Estimates, from a fitted model

For each compound: ML-estimated fundamental band gap [electron-volts]; ML-estimated high-frequency dielectric constant; ML-estimated elastic modulus [GPa]; ML-estimated temperature of fusion [K]
BaCu2Ge0.1Sn0.9S4 2.05 6.2 65 1210
Rb3Tm2Br9 5.01 3.0 20 1007
KI0.75Br0.25 6.02 2.6 16 947
LaMg3Sb3 0.49 12 65 1334
BiOCl0.15I0.85 [P4/nmm] 1.75 7.3 50 905
Cu0.81Pt0.19Cr2S4 0.75 11 100 1452
Y2Be2TiO7 3.81 3.9 230 1977
Li6FeBr8 3.31 3.3 31 731
Sr4Tb4.5Er1.5S13 2.77 5.5 80 1883
Dy4Ti(SO)4 0.96 6.1 130 1901
NdNiB4.8Al0.2O10 4.46 3.2 240 1595
Na5PS4BrCl3 3.50 3.0 24 713
Al(AgS)3 2.11 6.0 34 1086
CsK0.336Tl0.504Cl3 3.22 2.8 18 773
SnPt1.92Pd0.08S6 1.23 11 78 1181
Dy2Ga2Fe2O9 2.26 4.3 200 1809